Surrogate-model predictions

{"formula": "I4/mcm Mo2B(001) on Cmce Ga(001)", "xc": "ML-predicted r²SCAN+rVV10", "work of separation [J/m2]": 3.43}